Estimates, from a fitted model

Columns: ML-estimated lattice constant a [Å]; ML-estimated total thermal conductivity [W/(m K)]
hexagonal Na₃YbSi₂O₇ [P6₃/mcm, hexagonal] = 8.3 3.5
tetragonal HoPbBrO₂ [I4/mmm, tetragonal] = 4.24 1.4
rhombohedral MgCuTi₃ZnO₉ [R-3, rhombohedral] = 5.68 2.5
hexagonal EuCu₂Hf₃ [P6/mmm, hexagonal] = 5.67 13
cubic La₄TbCd [F-43m, cubic] = 8.3 5.8
Ta2Er3Ti4 [P63mc] = 5.69 9
cubic Ti₀.₉Hf₀.₁C [Fm-3m, cubic] = 4.82 34
tetragonal La₂Ni₁.₄₁₉₅Ru₀.₂₅₀₅Cd [P4/mbm, tetragonal] = 10.0 6.0
hexagonal CoP₃Tm₈ [P6₃mc, hexagonal] = 9.8 1.5
Rb4MgP2 [R-3m] = 5.85 1.0
trigonal Ag₂Hg₇ [P-3m1, trigonal] = 5.35 32
cubic SiPdN₂ [Im-3, cubic] = 4.81 50
cubic Ce₃Ir₄Ga₄ [I-43m, cubic] = 8.1 2.1
Ba2Sc2AgF11 [I4/mmm] = 5.76 1.1
cubic Y₄Ga₂₀Ag₃ [Pm-3n, cubic] = 4.55 27
tetragonal CeOsIO [P4/nmm, tetragonal] = 4.13 2.8
hexagonal NdV₆Sn₆ [P6/mmm, hexagonal] = 5.66 3.7
Ca3.35Pr0.6402La0.0198Bi3 [I-43d] = 10.0 0.9
K2CaV4O12 [P4/nbm] = 9.9 1.8
CeP4As12 [Im-3] = 10.0 2.3
cubic Ni₂Mo₃C₀.₄₆N₀.₅₄ [P4₁32, cubic] = 7.8 6.8
hexagonal Ta₂AuC [P6₃/mmc, hexagonal] = 3.16 24
cubic O₃Pd₁₃ [Fd-3m, cubic] = 6.01 18
trigonal K₂Cd₃SnAs₄ [P-3m1, trigonal] = 4.55 1.5
cubic MnCoNiPt [Fm-3m, cubic] = 4.05 59
hexagonal BaCoMo₃S₈ [P6₃mc, hexagonal] = 7.3 2.2
Y2Ag [I4/mcm] = 7.9 10
cubic Sr₂CaOsO₆ [Fm-3m, cubic] = 7.6 2.7
cubic Al₂GaSbO₇ [Fd-3m, cubic] = 8.3 5.8
Ta4MnSe8 [P63/mmc] = 5.61 2.6
tetragonal Cu₄In₂₀Se [I4/m, tetragonal] = 9.6 25
cubic Sc₀.₈₈V₀.₁₂Br₀.₈₁O₀.₁₆ [Fm-3m, cubic] = 10.4 1.2